Surrogate-model predictions

When NbB(010) covered by CoSi(100) is calculated with surrogate r²SCAN+rVV10, the W_sep is 4.18 J m⁻².
We ran surrogate r²SCAN+rVV10 on Fd-3m LiGa(111) on P6/mmm TaB2(10-11) and found that its W_sep is 1.52 J m⁻².
When Fe3Si(110) covered by HfGe2(021) is calculated with surrogate r²SCAN+rVV10, the W_sep is 2.84 J m⁻².
When Pb(111) bonded to MoB(110) is calculated with surrogate r²SCAN+rVV10 (remark: this method has passed no lab check, and failed one on pairs that react), the W_sep is 1.7 J m⁻².